Q: What does ML-r²SCAN give for Zr2Al14Co4Ge3Ru15 (R3m)?
A: The interband ε2 at 1.5 eV is 20.5.

Q: What does ML-r²SCAN give for Hf3Au4Al2 (No. 12)?
A: The interband ε2 at 1.5 eV is 21.5.

Q: What does ML-r²SCAN give for Y2Sc29Ta7Al7In15 (R-3m)?
A: The interband ε2 at 1.5 eV is 25.6.

Q: What does ML-r²SCAN give for Al2InNi4Pd45Pt8 (R-3m)?
A: The interband ε2 at 1.5 eV is 29.6.

Task: estimate the ML-r²SCAN result for Pt2AlTe6 (No. 162).
Answer: interband ε2 at 1.5 eV 25.5

Task: estimate the ML-r2SCAN+rVV10 result for YSnBi2 (No. 123).
Answer: interband ε2 at 1.5 eV 25.6

Task: estimate the ML-r²SCAN result for Ta2MoHf (No. 123).
Answer: interband ε2 at 1.5 eV 21.0

Q: What does ML-r²SCAN give for ScPd9Hg2 (No. 123)?
A: The interband ε2 at 1.5 eV is 21.8.

Q: What does ML-r²SCAN give for Cu3YO4 (I-42m)?
A: The interband ε2 at 1.5 eV is 2.10.

Task: estimate the ML-r²SCAN result for CaSc2 (No. 164).
Answer: interband ε2 at 1.5 eV 20.8

Q: What does ML-r²SCAN give for Sr3Pd2S5 (P4/mmm)?
A: The interband ε2 at 1.5 eV is 2.59.

Q: What does ML-r²SCAN give for YHf4Pd5 (P4/mmm)?
A: The interband ε2 at 1.5 eV is 13.4.